According to ML-r2SCAN, Mg2NiCu (Fm-3m) has a universal elastic anisotropy index of 3.
At the ML-r2SCAN+U level, Cu$_5$(VO$_4$)$_4$ (No. 2) shows a universal elastic anisotropy index of 2.0.
At the ML-r2SCAN level, Tb$_3$Ni$_{13}$B$_2$ (No. 191) shows a universal elastic anisotropy index of 0.04.
According to ML-r2SCAN+rVV10, AuInSe$_2$ (No. 149) has a universal elastic anisotropy index of 3.
At the ML-r2SCAN level, YSrPd$_2$Fe$_2$ (No. 164) shows a universal elastic anisotropy index of 0.5.
At the ML-r2SCAN level, Sr$_2$Co$_2$As$_2$N (No. 12) shows a universal elastic anisotropy index of 0.6.
At the ML-r2SCAN level, Ba3Cu2Bi3 (Cmcm) shows a universal elastic anisotropy index of 0.26.
According to ML-r2SCAN, SrCa$_2$F$_7$ (No. 8) has a universal elastic anisotropy index of 0.6.
According to ML-r2SCAN, La$_2$Au$_4$AlGe (No. 123) has a universal elastic anisotropy index of 1.6.
According to ML-r2SCAN, BiGaF6 (R-3) has a universal elastic anisotropy index of 5.
According to ML-r2SCAN, Ga3Ag3Mo4 (I4/mmm) has a universal elastic anisotropy index of 0.7.
At the ML-r2SCAN level, Sr$_4$SnSi$_3$ (No. 8) shows a universal elastic anisotropy index of 0.20.
According to ML-r2SCAN+rVV10, V$_2$PtNi$_6$ (No. 12) has a universal elastic anisotropy index of 0.8.
According to ML-r2SCAN, LuMn4Ge2 (Pnnm) has a universal elastic anisotropy index of 0.27.
At the ML-r2SCAN+rVV10 level, Ge$_2$H$_2$BrN$_3$Zn (No. 14) shows a universal elastic anisotropy index of 2.7.
According to ML-r2SCAN, Hf2Ru3Al (P4/mmm) has a universal elastic anisotropy index of 0.24.
At the ML-r2SCAN level, Ba$_{12}$Cu$_6$Ge (No. 217) shows a universal elastic anisotropy index of 0.12.
At the ML-r2SCAN level, Y$_5$Ti$_2$As$_2$Pt$_4$ (No. 146) shows a universal elastic anisotropy index of 0.26.
At the ML-r2SCAN+rVV10 level, NdO(NO3) (Aem2) shows a universal elastic anisotropy index of 1.4.
At the ML-r2SCAN level, Ba18Ga15Fe6Ir2Pd3 (Cmmm) shows a universal elastic anisotropy index of 0.3.
At the ML-r2SCAN+rVV10 level, C$_7$H$_7$BrO$_4$ (No. 2) shows a universal elastic anisotropy index of 5.
At the ML-r2SCAN level, Ca$_2$Ni$_3$GaSn$_4$ (No. 115) shows a universal elastic anisotropy index of 0.4.
According to ML-r2SCAN, Zr$_2$Ni$_2$Rh$_4$Os (No. 139) has a universal elastic anisotropy index of 0.4.
At the ML-r2SCAN level, Ca2AlF7 (C2/c) shows a universal elastic anisotropy index of 2.3.
At the ML-r2SCAN level, Mn$_2$Pd$_3$Zn (No. 10) shows a universal elastic anisotropy index of 0.7.
At the ML-r2SCAN level, SrH2Rh (Cmcm) shows a universal elastic anisotropy index of 0.6.
At the ML-r2SCAN+rVV10 level, LaMgTaTe$_3$ (No. 11) shows a universal elastic anisotropy index of 1.0.
According to ML-r2SCAN, LiMgFeGe (I-4m2) has a universal elastic anisotropy index of 0.7.
According to ML-r2SCAN, ZrMnIn$_{21}$Ir$_{16}$ (No. 35) has a universal elastic anisotropy index of 0.4.
At the ML-r2SCAN level, Nb$_5$Ru$_4$B (No. 63) shows a universal elastic anisotropy index of 0.17.
According to ML-r2SCAN, Ba2CaSbO6 (P21/c) has a universal elastic anisotropy index of 0.16.
At the ML-r2SCAN level, SrRh$_2$PtGe (No. 129) shows a universal elastic anisotropy index of 0.20.